Surrogate-model predictions

At the ML-r2SCAN+rVV10 level, R-3m TlSbTe2(0001) on P42/mnm MnO2(101) shows a separation work of 0.6 J m⁻².
At the ML-r2SCAN+rVV10 level, bcc Li(110) covered by orthorhombic YSi(010) shows a separation work of 1.2 J m⁻².
According to ML-r2SCAN+rVV10, Hf(0001) on La2SiO5(100) (X1 oxyorthosilicate structure) (remark: this method failed a lab check: a work of adhesion's change between two substrates) has an ideal work of separation (W_sep) of 1.6 J m⁻².
At the ML-r2SCAN+rVV10 level, tetragonal TiSb₂(110) covered by tetragonal CuAl₂(110) shows a separation work of 1.8 J m⁻².